Estimates from a network trained on simulations:

[ML-r2SCAN with HSE06 band edges] ordered MgGeAs₀.₅P₁.₅ [#5], P vacancy (remark: further charges may be stable): transition level ε(0/1+) measured from the VBM = 0.65 eV
[ML-r2SCAN with HSE06 band edges] AgBiSCl2 [Cmcm], Zn on Bi's site (remark: further charges may be stable): transition level ε(0/1+) measured from the VBM = 0.11 eV
[ML-HSE06] Zr₂SeN₂ [#1], Ba on the Se site (remark: further charges may be stable): transition level ε(0/1+) measured from the VBM = 1.59 eV
[ML-r2SCAN+rVV10 with HSE06 band edges] Re₃ScSe₄Cl₂ [#2], Cl vacancy (remark: further charges may be stable): transition level ε(0/1+) measured from the VBM = 1.23 eV
[ML-r2SCAN+rVV10 with HSE06 band edges] ordered W₀.₅Mo₀.₅S₂ [#35], Ni on the W site (remark: further charges may be stable): transition level ε(0/1+) measured from the VBM = 0.10 eV
[ML-r2SCAN with HSE06 band edges] VOCl3 [Pnma], Nb on Cl's site (remark: further charges may be stable): transition level ε(0/1+) measured from the VBM = 2.67 eV
[ML-r2SCAN with HSE06 band edges] GeS₂ (germanium(IV) sulfide) [#122], Lu on the S site (remark: further charges may be stable): transition level ε(0/1+) measured from the VBM = 1.86 eV
[ML-r2SCAN with HSE06 band edges] SnTl₂BaS₄ [#152], Sn vacancy (remark: further charges may be stable): transition level ε(0/1+) measured from the VBM = 0.64 eV